# A fitted model's guesses for possibly hypothetical materials (not first-principles results)

Ta12WO33 in C2 by ML-r²SCAN -> low-frequency dielectric constant 34.4
Ca6TaGa16Ir9Pd6 in P2/m by ML-r²SCAN -> K_0 129 GPa
alpha-Cr, Sb as a dilute alloying solute by ML-r²SCAN -> heat of solution ΔH_sol from the pure element 1.21 eV
Rb3Cr2V2F13 in I4/mmm by ML-r²SCAN -> G-modulus 29.5 GPa
La4Be61Si6 in P3 by ML-r²SCAN -> predicted electronic band gap 0.00 eV
La5O4(SeO3)2I3 in C2/m, I hopping between interstitial positions, ion charge: -1, path: the easiest by ML-HSE06 on a learned potential's paths -> migration barrier E_m 0.62 eV
Bi5Mo2WCl5O14 in P-1 by ML-HSE -> predicted electronic band gap 2.86 eV
C10H15N9Cd in Cm by ML-HSE -> predicted electronic band gap 5.28 eV
Cs2NaNiHf2RhSe6 in C2/m by ML-r2SCAN+rVV10 -> G-modulus 24.4 GPa
Zr5Al3Ni in P63/mcm, Al–Zr antisite pair, charge: 0 by ML-r²SCAN -> formation energy of a close antisite pair 1.23 eV
Yb3Bi2 in P-3m1 by ML-r2SCAN+rVV10 -> G-modulus 24.2 GPa
Ru(0001)/wurtzite-structured BeO(10−10) stack by ML-r2SCAN+rVV10 with HSE06 band edges -> electron injection barrier 5.49 eV
MgGa2Se4 in Pnma, (011) surface, from the bulk band edges by ML-r²SCAN -> valence band maximum below the vacuum level 6.47 eV
Sr2ThIr8SnGe6Si2 in P4/mmm by ML-r²SCAN -> K_0 140 GPa
MnAl in R-3m by ML-r²SCAN -> G-modulus 69 GPa
K2Ra2In2Te3P2Se8 in P21/c by ML-HSE -> predicted electronic band gap 1.95 eV